Estimated by a model fitted to DFT

Calculations on interstitial Be next to interstitial Fe in monoclinic HfO2 (P21/c) with surrogate DFT-HSE06 yield a binding energy (positive = bound) for neutral pair from neutral constituents of 0.51 eV.